{"compound": "Ba4PdAg(11-2)", "space_group": "No. 15", "method": "ML-BEEF-vdW, on RPBE's structures", "adsorption energy of OH by BEEF-vdW [eV]": -2.1}
{"compound": "SrCu6Ge2(102)", "space_group": "No. 123", "method": "ML-BEEF-vdW, on RPBE's structures", "adsorption energy of H by BEEF-vdW [eV]": -0.1}
{"compound": "YAlCNO3(01-12)", "space_group": "No. 166", "method": "ML-r2SCAN", "adsorption energy of S by r2SCAN [eV]": -0.1}
{"compound": "CaLa7Tb16Ag8(110)", "space_group": "No. 123", "method": "ML-r2SCAN", "adsorption energy of HCOO by r2SCAN [eV]": -3.9}
{"compound": "Y5Se8(11-1)", "space_group": "No. 12", "method": "an ML model of the study of adsorption in HSE06+D4 (starting from r2SCAN's structures)", "adsorption energy of N by HSE06+D4 [eV]": 1.0}
{"compound": "YPdCuGe2(110)", "space_group": "No. 119", "method": "ML-RPBE", "adsorption energy of CO by RPBE [eV]": -0.7}
{"compound": "Zr5ZnGe3(10-12)", "space_group": "No. 193", "method": "an ML model of the study of adsorption in HSE06+D4 (starting from r2SCAN's structures)", "adsorption energy of C by HSE06+D4 [eV]": 1.1}
{"compound": "Ca3ScPt4(111)", "space_group": "No. 123", "method": "an ML model of the study of adsorption in HSE06+D4 (starting from r2SCAN's structures)", "adsorption energy of OH by HSE06+D4 [eV]": -1.7}
{"compound": "Sr3Ca4(013)", "space_group": "No. 71", "method": "ML-RPBE", "adsorption energy of H by RPBE [eV]": -0.6}
{"compound": "LaAg2In", "space_group": "Fm-3m", "system": "(111) surface", "method": "ML-RPBE", "adsorption energy of H by RPBE [eV]": -0.2}
{"compound": "Ti4BN2(130)", "space_group": "No. 63", "method": "ML-RPBE", "adsorption energy of COOH by RPBE [eV]": -2.3}
{"compound": "DyIr4In(111)", "space_group": "No. 216", "method": "ML-RPBE", "adsorption energy of N by RPBE [eV]": -0.5}
{"compound": "AlIr2O6(30-32)", "space_group": "No. 150", "method": "ML-RPBE", "adsorption energy of OH by RPBE [eV]": 0.1}
{"compound": "Sr3Co2O6", "space_group": "C2/c", "system": "(110) surface", "method": "ML-r2SCAN", "adsorption energy of H2O by r2SCAN [eV]": -1.0}
{"compound": "MgB4", "space_group": "Pnma", "system": "(210) surface", "method": "an ML model of the study of adsorption in HSE06+D4 (starting from r2SCAN's structures)", "adsorption energy of S by HSE06+D4 [eV]": -2.1}
{"compound": "Co3Ni3C(11-20)", "space_group": "No. 164", "method": "an ML model of the study of adsorption in HSE06 (starting from r2SCAN+rVV10's structures)", "adsorption energy of S by HSE06 [eV]": -2.3}